# Predictions of a model fitted to DFT (not simulated directly)

Compound & Symmetry & Case & Functional & Remark & Result \\
\hline
ZnAlSiSb3 & Cm & C_Sb center & ML-r²SCAN+rVV10 with HSE06 band edges & further charges may be stable & transition level above valence band (0/-1) 0.02 eV \\
CuZn(110)/1L arsenene junction & - & - & ML-r²SCAN+rVV10 & - & unrelaxed work of separation 0.86 J/m² \\
Re(0001)/1L antimonene junction & - & - & ML-r²SCAN+rVV10 & - & unrelaxed work of separation 1.57 J/m² \\
amorphous (ZrO2)0.751(ZnO)0.144(Ta2O5)0.061(Al2O3)0.044 & - & - & ML-r²SCAN with HSE06's shift & a learned potential made the glass; this method failed a lab check & predicted Tauc gap 5.01 eV \\
SrAu2Ni6 & P4/mmm & - & ML-r2SCAN meta-GGA & - & plasma frequency 4.09 eV \\
HfTaSe & P4/nmm & - & ML-r2SCAN meta-GGA & - & bulk modulus 61 GPa \\
ScHf3In4 & R-3m & - & ML-r2SCAN meta-GGA & - & plasma frequency 3.80 eV \\
AlF3 & R-3c & interstitial H & ML-r²SCAN with HSE06 band edges & further charges may be stable & transition level above valence band (0/-1) 7.59 eV \\
Ni3Te & Cmcm & - & ML-r2SCAN meta-GGA & - & shear modulus 39.6 GPa \\
amorphous (Al2O3)0.46(Y2O3)0.28(La2O3)0.13(Sc2O3)0.13 & - & - & ML-r²SCAN+rVV10 & a learned potential made the glass & density 4.37 g/cm³ \\
a-Si0.9Hf0.1O2/Ga2AsP interface & - & - & ML-r²SCAN with hybrid band edges & a learned potential made the glass; this method failed a lab check & electron barrier 3.43 eV \\
KNa2BO3 & Pmmn & Fe_i center, in the growth that favours it most & ML-r²SCAN with HSE06 band edges & further charges may be stable & formation energy with Fermi level in mid gap 3.13 eV \\
C in Pt at 450 K & - & - & ML-r2SCAN meta-GGA & - & free energy of segregation to grain boundaries -0.39 eV \\
Na2BeSnS4 & P-1 & - & ML-r2SCAN meta-GGA & - & hole mass 1.41 m_e \\
Na2CeNpN4 & P2/m & - & ML-r2SCAN meta-GGA & - & electron effective mass 7.9 electron masses \\
A15 Nb3Te(110) surface & - & - & ML-RPBE & - & adsorption energy of H by RPBE -0.69 eV \\